Compound  Space group  Case  Functional  Remark  Formation energy (EF = Eg/2) [eV]
Mg3PN  P4/mbm  phosphorus-on-nitrogen antisite, Δμ at the growth limit of lowest defect ΔHf  ML-r2SCAN with HSE06 band edges  further charges may be stable  2.49